These calculated values have been blurred a little, so none is exact

Compound & Space group & Case & Theory & Remark & Result \\
\hline
wurtzite GaN & P63mc & F on N's site next to Li on Ga's site & approximate HSE06 hybrid DFT & - & E(+/0) - E_VBM 0.1 eV \\
HfO4Zr & Pc & N_O-Ti_Hf pair, ordered alloy phase & approximate HSE06 hybrid DFT & - & pair binding energy for N_O (q = -1) + Ti_Hf (q = -2) → (N_O-Ti_Hf) (q = -3) (energy released on pairing) -0.09 eV \\
monoclinic HfO2 & P21/c & Lu on Hf's site next to Mg on Hf's site & approximate HSE06 hybrid DFT & the host may rearrange around Lu_Hf–Mg_Hf(-1) & E_CBM - E(-/3-) 4.51 eV \\
diamond cubic Si & Fd-3m & Te on Si's site next to interstitial N & approximate HSE06 hybrid DFT & - & pair binding energy for Fermi level at the conduction band minimum (energy released on pairing) 1.15 eV \\
monoclinic O2Zr & P21/c & Ti_Zr-v_Zr pair & approximate HSE06 hybrid DFT & Ti_Zr–v_Zr can rearrange into a lower defect; v_Zr can rearrange into a lower defect & pair binding energy for Ti_Zr (q = 0) + v_Zr (q = -4) → (Ti_Zr-v_Zr) (q = -4) (energy released on pairing) 0.88 eV \\